Compound	Symmetry	Theory	Hydrostatic bulk modulus [GPa]
Ni4SnAs3	Pmm2	ML-r²SCAN	139
MgIr4Al3	P4/mmm	ML-r²SCAN	228